Estimates from a network trained on simulations for possibly hypothetical materials

ML-HSE06 on a learned potential's paths run on monoclinic NbO4Sc (space group P2/c), Sc vacancy (Va_Sc) diffusion, ion charge: 3, path: the easiest finished: migration barrier = 2.3 eV
ML-HSE06 run on monoclinic O5SiY2 (space group C2/c) finished: static dielectric constant = 11